{"formula": "a-Al–Y–O (22.8 at.% Al, 17.2 at.% Y and 60 at.% O)", "xc": "ML-r2SCAN+rVV10", "remark": "a learned potential made the glass", "density [g/cm³]": 4.11}
{"formula": "a-Zr–Si–O (28.7 at.% Zr, 4.7 at.% Si and 66.7 at.% O)", "xc": "ML-r2SCAN+rVV10", "remark": "a learned potential made the glass", "density [g/cm³]": 5.09}
{"formula": "amorphous Ge47Si16Te26S11", "xc": "ML-r2SCAN+rVV10", "remark": "a learned potential made the glass", "density [g/cm³]": 4.63}
{"formula": "a-AsSb (atomic ratio As:Sb = 63:37)", "xc": "ML-r2SCAN+rVV10", "remark": "a learned potential made the glass", "density [g/cm³]": 5.55}
{"formula": "a-Zn–Ge–W–O (22.9 at.% Zn, 12.3 at.% Ge, 4.3 at.% W and 60.5 at.% O)", "xc": "ML-r2SCAN+rVV10", "remark": "a learned potential made the glass", "density [g/cm³]": 5.40}
{"formula": "a-GeTeS (atomic ratio Ge:Te:S = 10:62:28)", "xc": "ML-r2SCAN+rVV10", "remark": "a learned potential made the glass", "density [g/cm³]": 4.81}
{"formula": "amorphous Na77Ta23 oxynitride with 73% N", "xc": "ML-r2SCAN+rVV10", "remark": "a learned potential made the glass", "density [g/cm³]": 4.38}
{"formula": "a-GeAsSbSe (atomic ratio Ge:As:Sb:Se = 22:24:22:32)", "xc": "ML-r2SCAN+rVV10", "remark": "a learned potential made the glass", "density [g/cm³]": 5.09}
{"formula": "CoZrC metallic glass (atomic ratio Co:Zr:C = 62:33:5)", "xc": "ML-r²SCAN", "remark": "a learned potential made the glass", "density [g/cm³]": 7.84}
{"formula": "amorphous As24Si8Se68", "xc": "ML-r2SCAN+rVV10", "remark": "a learned potential made the glass", "density [g/cm³]": 4.09}
{"formula": "BiCuHf metallic glass (atomic ratio Bi:Cu:Hf = 69:21:10)", "xc": "ML-r²SCAN", "remark": "a learned potential made the glass", "density [g/cm³]": 9.29}
{"formula": "amorphous Hf89W11 oxide", "xc": "ML-r2SCAN+rVV10", "remark": "a learned potential made the glass", "density [g/cm³]": 8.92}
{"formula": "amorphous Ta73Hf18Nb9 oxide", "xc": "ML-r2SCAN+rVV10", "remark": "a learned potential made the glass", "density [g/cm³]": 7.50}
{"formula": "a-Si–Ba–O–N (30.9 at.% Si, 9.8 at.% Ba, 35 at.% O and 24.3 at.% N)", "xc": "ML-r2SCAN+rVV10", "remark": "a learned potential made the glass", "density [g/cm³]": 3.55}
{"formula": "amorphous Si86Ir14 oxynitride with 6% N", "xc": "ML-r2SCAN+rVV10", "remark": "a learned potential made the glass", "density [g/cm³]": 2.94}
{"formula": "a-Si–Mg–O (29.3 at.% Si, 6 at.% Mg and 64.7 at.% O)", "xc": "ML-r2SCAN+rVV10", "remark": "a learned potential made the glass", "density [g/cm³]": 2.35}
{"formula": "a-Si–La–Mg–O–N (25.9 at.% Si, 6.9 at.% La, 3.6 at.% Mg, 59.1 at.% O and 4.4 at.% N)", "xc": "ML-r2SCAN+rVV10", "remark": "a learned potential made the glass", "density [g/cm³]": 3.39}
{"formula": "amorphous Nb83Fe17 oxynitride with 37% N", "xc": "ML-r2SCAN+rVV10", "remark": "a learned potential made the glass", "density [g/cm³]": 5.06}
{"formula": "amorphous Nb11Sb3S81Te5", "xc": "ML-r2SCAN+rVV10", "remark": "a learned potential made the glass", "density [g/cm³]": 2.79}
{"formula": "a-Ga–Si–O (28.1 at.% Ga, 9.9 at.% Si and 62 at.% O)", "xc": "ML-r2SCAN+rVV10", "remark": "a learned potential made the glass", "density [g/cm³]": 4.27}
{"formula": "amorphous As54Al46 oxide", "xc": "ML-r2SCAN+rVV10", "remark": "a learned potential made the glass", "density [g/cm³]": 3.70}
{"formula": "a-GeAsTeSe (atomic ratio Ge:As:Te:Se = 30:23:42:5)", "xc": "ML-r2SCAN+rVV10", "remark": "a learned potential made the glass", "density [g/cm³]": 5.21}
{"formula": "a-GeTeSe (atomic ratio Ge:Te:Se = 19:30:51)", "xc": "ML-r2SCAN+rVV10", "remark": "a learned potential made the glass", "density [g/cm³]": 4.69}
{"formula": "FeCoB metallic glass (atomic ratio Fe:Co:B = 51:35:14)", "xc": "ML-r²SCAN", "remark": "a learned potential made the glass", "density [g/cm³]": 7.85}
{"formula": "a-Sn–In–Al–O (16.8 at.% Sn, 11 at.% In, 8.8 at.% Al and 63.4 at.% O)", "xc": "ML-r2SCAN+rVV10", "remark": "a learned potential made the glass", "density [g/cm³]": 6.06}
{"formula": "a-Al–Sr–O–N (33.1 at.% Al, 9.9 at.% Sr, 51.9 at.% O and 5.1 at.% N)", "xc": "ML-r2SCAN+rVV10", "remark": "a learned potential made the glass", "density [g/cm³]": 3.41}
{"formula": "amorphous La89Al6Zr5 oxide", "xc": "ML-r2SCAN+rVV10", "remark": "a learned potential made the glass", "density [g/cm³]": 6.06}
{"formula": "a-GeTeSe (atomic ratio Ge:Te:Se = 28:21:51)", "xc": "ML-r2SCAN+rVV10", "remark": "a learned potential made the glass", "density [g/cm³]": 4.53}
{"formula": "amorphous Zr70Nb30 oxynitride with 11% N", "xc": "ML-r2SCAN+rVV10", "remark": "a learned potential made the glass", "density [g/cm³]": 5.36}
{"formula": "FeYSi metallic glass (atomic ratio Fe:Y:Si = 71:4:25)", "xc": "ML-r²SCAN", "remark": "a learned potential made the glass", "density [g/cm³]": 6.62}
{"formula": "amorphous Ta30Si18Te52", "xc": "ML-r2SCAN+rVV10", "remark": "a learned potential made the glass", "density [g/cm³]": 7.38}
{"formula": "amorphous Y52Ca44Al4 oxynitride with 31% N", "xc": "ML-r2SCAN+rVV10", "remark": "a learned potential made the glass", "density [g/cm³]": 4.05}